Rough figures, taken from calculations and perturbed at random

F at an interstitial site paired with F at an interstitial site (F_i–F_i) in bixbyite In2O3 (Ia-3, no. 206) was studied in approximate HSE06 (remark: F_i–F_i can rearrange into a lower defect), where its ε(-/2-) − E_v equals 1.44 eV.